Estimated by a model fitted to DFT

| formula | system | theory | result |
|---|---|---|---|
| polar orthorhombic HfO2 | first-neighbour pair formed by substitutional Be on the Hf site and Na substituting for Hf | surrogate HSE06 | binding energy (positive if they attract) (Fermi level at the host's own trapped hole's level) 0.9 eV |
| θ-Al2O3 | As_Al-W_Al complex | ML-HSE06 | neutral complex dissociation energy 0.36 eV |
| 4H-SiC | N replacing a Si atom next to a Sn_Si substitution | ML-predicted HSE06 | binding energy of the complex formed via N_Si(+1) + Sn_Si(0) → N_Si–Sn_Si(+1) 0.28 eV |